# Predictions of a model fitted to DFT for known or invented materials

compound & symmetry & method & bare Drude plasma energy [eV] \\
\hline
Al$_{11}$Ga$_{33}$Ni$_3$Ge$_4$Pd & R$\bar{3}$ & ML-DFT (r2SCAN) & 4.39 \\
HfTe$_2$Ir$_4$Pd$_2$O$_{17}$ & C2/m & ML-DFT (r2SCAN) & 1.46 \\
manganese monosilicide & P2$_1$3 & ML-DFT (r2SCAN) & 2.32 \\
La$_2$Cu$_3$Si$_6$Rh$_3$O & R$\bar{3}$m & ML-DFT (r2SCAN) & 3.63 \\
Y2RhGa & Fm-3m & ML-DFT (r2SCAN) & 4.98 \\
Mg5Pd4Sc4 & I4/m & ML-DFT (r2SCAN) & 3.25 \\
Pd$_8$WIn$_2$ & C2/m & ML-DFT (r2SCAN) & 3.28 \\
Sr2Pt3GaSn4 & P-4m2 & ML-DFT (r2SCAN) & 4.81 \\
La$_3$Pd$_2$Al$_7$ & R$\bar{3}$m & ML-DFT (r2SCAN) & 3.92 \\
Sr$_2$Ni$_9$Cd & P321 & ML-DFT (r2SCAN) & 2.85 \\
La$_3$Au$_2$Zn$_2$Si$_4$ & Immm & ML-DFT (r2SCAN) & 3.02 \\
ordered YCu$_2$Sn$_{0.5}$Ge$_{1.5}$ & P$\bar{4}$m2 & ML-DFT (r2SCAN) & 4.65 \\
Y2Pd2Ag & P4/mbm & ML-DFT (r2SCAN) & 3.95 \\
Ba$_2$HfAu$_4$Ga$_3$ & P$\bar{1}$ & ML-DFT (r2SCAN) & 2.79 \\
Ba$_3$SrHf$_3$TlS$_7$ & P$\bar{3}$m1 & ML-r2SCAN+rVV10 & 2.74 \\
ordered Ba$_{0.5}$Sr$_{0.5}$Ir$_2$Ge & P$\bar{6}$m2 & ML-DFT (r2SCAN) & 4.05 \\
V$_2$Cr$_6$Si$_2$CO$_3$ & R$\bar{3}$m & ML-DFT (r2SCAN) & 2.07 \\
ordered CuTe$_{0.5}$Se$_{0.25}$S$_{0.25}$ & I$\bar{4}$2m & ML-DFT (r2SCAN) & 4.41 \\
BiGaVO$_6$ & P4$_2$nm & ML-DFT (r2SCAN) & 1.89 \\
ZrCo7Ni3GeB2 & P3m1 & ML-DFT (r2SCAN) & 2.43 \\
Mg$_3$In$_4$GaFe$_8$ & I4/mmm & ML-DFT (r2SCAN) & 3.44 \\
Te6FeSn2 & P-62m & ML-DFT (r2SCAN) & 2.19 \\
Y$_3$Rh$_2$PdGaAl$_2$ & Amm2 & ML-DFT (r2SCAN) & 3.73 \\
SrCo$_2$InP & Cmmm & ML-DFT (r2SCAN) & 2.74 \\